However they are worded, all statements below give machine-learned estimates of the named method's results, not calculations or measurements. Some random noise has been added.

Surrogate r2SCAN puts the segregation energy (negative when the best interface site is more stable than a site inside the semiconductor) for the F_i defect sitting between the Mo film and the Si(001) surface (remark: an idealized interface) at about -1.2 eV.
In the surrogate r2SCAN+rVV10 description of Pd(111)/CaO(110) (rock salt structure) with S at 0.75 monolayer coverage between film and substrate (remark: this method failed a lab check: a work of adhesion's change between two substrates), the relaxed film-substrate work of separation is 1.17 J/m2.
In this work, the energy of segregation (dopant at the optimal interface site minus dopant in the semiconductor) for N at an interstitial site where WB meets Si(110) (remark: an idealized interface) at the surrogate r2SCAN level is -1.0 eV.
If surrogate r2SCAN is used for Al at a site normally held by Si at the interface of Si(110) with an overlayer of AuZn (relaxed from COD 1510322) (remark: an idealized interface), the resulting segregation energy (negative when the best interface site is more stable than a site inside the semiconductor) is -0.9 eV.
